Surrogate-model predictions:

ML-r2SCAN shifted to the HSE06 gap predicts that Cs3CrF6 (space group P21/c) has a Δn (long-wavelength limit) of 0.0024.